A fitted model's guesses for possibly hypothetical materials (not first-principles results)

1. Sr2Pr3NdNb3Sb5O26 (C2): ML-r²SCAN shifted to the HSE06 gap optical anisotropy Δn in the long-wavelength limit 0.050
2. LaZn3P3 (P63/m): ML-r²SCAN+rVV10 shifted to the HSE06 gap optical anisotropy Δn in the long-wavelength limit 0.175
3. TlRbK2O2 (Ima2): ML-r²SCAN shifted to the HSE06 gap optical anisotropy Δn in the long-wavelength limit 0.070
4. C17H16O2 (P21): ML-r²SCAN+rVV10 shifted to the HSE06 gap optical anisotropy Δn in the long-wavelength limit 0.220
5. FrSbMo2O8 (P-3m1): ML-r²SCAN+U shifted to the HSE06 gap optical anisotropy Δn in the long-wavelength limit 0.0243
6. Si2GeC4 (Cmc21): ML-r²SCAN shifted to the HSE06 gap optical anisotropy Δn in the long-wavelength limit 0.212
7. CaGe6N8 (Imm2): ML-r²SCAN shifted to the HSE06 gap optical anisotropy Δn in the long-wavelength limit 0.046
8. C30H18N6 (P-1): ML-r²SCAN+rVV10 shifted to the HSE06 gap optical anisotropy Δn in the long-wavelength limit 0.79
9. RbTlMn3Te4 (Pbam): ML-r²SCAN+rVV10 shifted to the HSE06 gap optical anisotropy Δn in the long-wavelength limit 0.082
10. CaCoNp2Cl6 (P-1): ML-r²SCAN+U shifted to the HSE06 gap optical anisotropy Δn in the long-wavelength limit 0.238
11. Cu3Na2RbP2 (R-3m): ML-r²SCAN shifted to the HSE06 gap optical anisotropy Δn in the long-wavelength limit 0.48
12. LaZnCo6AuO11 (C2/m): ML-r²SCAN+U shifted to the HSE06 gap optical anisotropy Δn in the long-wavelength limit 0.193
13. ThPo2O6 (P21/c): ML-r²SCAN shifted to the HSE06 gap optical anisotropy Δn in the long-wavelength limit 0.081
14. SnFeCs2As2F17 (Cmm2): ML-r²SCAN+U+rVV10 shifted to the HSE06 gap optical anisotropy Δn in the long-wavelength limit 0.0132
15. BiNaRb2Br6 (P21/c): ML-r²SCAN shifted to the HSE06 gap with spin–orbit coupling optical anisotropy Δn in the long-wavelength limit 0.0076
16. K3Ag(SSiN)4 (P21/c): ML-r²SCAN shifted to the HSE06 gap optical anisotropy Δn in the long-wavelength limit 0.049
17. AlLiCs2I6 (I41/amd): ML-r²SCAN+rVV10 shifted to the HSE06 gap optical anisotropy Δn in the long-wavelength limit 0.0113
18. GaTaO4 (I41md): ML-r²SCAN shifted to the HSE06 gap optical anisotropy Δn in the long-wavelength limit 0.097
19. AcEu3O6 (Cmc21): ML-r²SCAN shifted to the HSE06 gap optical anisotropy Δn in the long-wavelength limit 0.041
20. Na2WO6Te (P21/c): ML-r²SCAN shifted to the HSE06 gap optical anisotropy Δn in the long-wavelength limit 0.091
21. V4Nb3TaO20 (Pm): ML-r²SCAN+rVV10 shifted to the HSE06 gap optical anisotropy Δn in the long-wavelength limit 0.038
22. Nb18Fe4O51 (C2/m): ML-r²SCAN shifted to the HSE06 gap optical anisotropy Δn in the long-wavelength limit 0.049
23. CsUFeCl6 (C2/c): ML-r²SCAN+U shifted to the HSE06 gap optical anisotropy Δn in the long-wavelength limit 0.034
24. Sn6Ge9Ir10S15 (Pc): ML-r²SCAN shifted to the HSE06 gap optical anisotropy Δn in the long-wavelength limit 0.047
25. gallium orthoniobate (P21/c): ML-r²SCAN shifted to the HSE06 gap optical anisotropy Δn in the long-wavelength limit 0.130
26. CuCdPbO4 (I-42m): ML-r²SCAN+U shifted to the HSE06 gap optical anisotropy Δn in the long-wavelength limit 0.099
27. TlY3(BO3)4 (R3): ML-r²SCAN shifted to the HSE06 gap optical anisotropy Δn in the long-wavelength limit 0.051
28. Sn3Hf9Ca8Ba4O36 (P-1): ML-r²SCAN shifted to the HSE06 gap optical anisotropy Δn in the long-wavelength limit 0.0149
29. Cu2Cs3At5 (R3m): ML-r²SCAN+rVV10 shifted to the HSE06 gap optical anisotropy Δn in the long-wavelength limit 0.0215
30. CaH10C3N8O10 (Pbca): ML-r²SCAN+rVV10 shifted to the HSE06 gap optical anisotropy Δn in the long-wavelength limit 0.203
31. Y(SH)S (P21/m): ML-r²SCAN shifted to the HSE06 gap optical anisotropy Δn in the long-wavelength limit 0.088
32. OsPo2F12 (P21/c): ML-r²SCAN+rVV10 shifted to the HSE06 gap optical anisotropy Δn in the long-wavelength limit 0.044